Estimates for ideal, clean interfaces

When a ScNi2 (100) (Fd-3m)/Ta3Al2C (100) (P4132) stack is calculated with estimated r2SCAN+rVV10, the work of separation per unit area is 4.4 J m⁻².
When a Cu (100) (Fm-3m)/Cs2PtCl6 (100) (Fm-3m) stack is calculated with estimated r2SCAN+rVV10 (remark: this method failed a lab check: work of separation), the work of separation per unit area is 0.3 J m⁻².
When an InAs (100) (F-43m)/BaH2 (001) (Pnma) stack is calculated with estimated r2SCAN+rVV10, the work of separation per unit area is 0.9 J m⁻².
We ran estimated r2SCAN+rVV10 on RuAl (110)/LaB6 (111) (remark: this method has passed no lab check, and failed one on pairs that react) and found that its interface separation energy is 2.6 J m⁻².
We ran estimated r2SCAN+rVV10 on a LuIr2 (111) (Fd-3m)/PbI2 (0001) (P63mc) stack (remark: this method failed a lab check: work of separation) and found that its work of separation per unit area is 1 J m⁻².
We ran estimated r2SCAN+rVV10 on a Ti3Al (10-10) (P63/mmc)/SrS (100) (Fm-3m) stack (remark: this method failed a lab check: work of separation) and found that its work of separation per unit area is 1.1 J m⁻².
We ran estimated r2SCAN+rVV10 on a Pd2B (010) (Pnnm)/NiSi2 (110) (Fm-3m) stack and found that its work of separation per unit area is 2.3 J m⁻².
When a Ti3O (0001) (P-31c)/Ag2SO4 (001) (Fddd) stack is calculated with estimated r2SCAN+rVV10 (remark: this method failed a lab check: work of separation), the work of separation per unit area is 3.2 J m⁻².
When a GaSe (0001) (P-6m2)/TlInS2 (0001) (P63/mmc) stack is calculated with estimated r2SCAN+rVV10, the work of separation per unit area is 0.2 J m⁻².
We ran estimated r2SCAN+rVV10 on a Ti5Te4 (110) (I4/m)/MoSi2 (001) (I4/mmm) stack and found that its work of separation per unit area is 1.4 J m⁻².
When a NbB2 (10-11) (P6/mmm)/BiSe2 (10-1) (C2/m) stack is calculated with estimated r2SCAN+rVV10 (remark: this method failed a lab check: work of separation), the work of separation per unit area is 1.5 J m⁻².
We ran estimated r2SCAN+rVV10 on Fm-3m TiC(100) on P63/mmc Be(0001) and found that its work of separation per unit area is 2.5 J m⁻².
We ran estimated r2SCAN+rVV10 on a La (111) (Fm-3m)/HfO2 (11-1) (P21/c) stack (remark: this method failed a lab check: work of separation) and found that its work of separation per unit area is 1.7 J m⁻².
We ran estimated r2SCAN+rVV10 on Ti (0001)/VC (001) (remark: this method has passed no lab check, and failed one on pairs that react) and found that its interface separation energy is 4.5 J m⁻².
We ran estimated r2SCAN+rVV10 on a ZrSi (010) (Cmcm)/PtSn (10-10) (P63/mmc) stack and found that its work of separation per unit area is 1.7 J m⁻².
When a LaNi2 (111) (Fd-3m)/LaPd3 (111) (Pm-3m) stack is calculated with estimated r2SCAN+rVV10, the work of separation per unit area is 2.3 J m⁻².
We ran estimated r2SCAN+rVV10 on Fm-3m NaI(100) on Fm-3m PbSe(110) and found that its work of separation per unit area is 0.3 J m⁻².
We ran estimated r2SCAN+rVV10 on Pnma Co2Si(101) on C2/m Nb2Se(001) and found that its work of separation per unit area is 2.5 J m⁻².
We ran estimated r2SCAN+rVV10 on a TiAl (001) (P4/mmm)/NbIr3 (100) (Pm-3m) stack and found that its work of separation per unit area is 7.3 J m⁻².
When a Zr5Si3 (10-10) (P63/mcm)/Ta2B (101) (I4/mcm) stack is calculated with estimated r2SCAN+rVV10, the work of separation per unit area is 4.4 J m⁻².
When I41/amd WB(001) on R-3m MoB2(10-14) is calculated with estimated r2SCAN+rVV10, the work of separation per unit area is 3.6 J m⁻².
We ran estimated r2SCAN+rVV10 on a PrHg (110) (Pm-3m)/MoP (10-10) (P-6m2) stack and found that its work of separation per unit area is 2.5 J m⁻².
When a Cr2AlC (0001) (P63/mmc)/ThRh3 (100) (Pm-3m) stack is calculated with estimated r2SCAN+rVV10, the work of separation per unit area is 5.8 J m⁻².
We ran estimated r2SCAN+rVV10 on a BaSnF6 (10-10) (R-3)/MgS (100) (Fm-3m) stack and found that its work of separation per unit area is 0.7 J m⁻².